{"compound": "Nb(110) [Im-3m]/GdScO3(100) [Pnma] interface, fit 2", "method": "ML-r2SCAN+rVV10", "remark": "this method failed a lab check", "ideal work of separation [J m⁻²]": 2.06}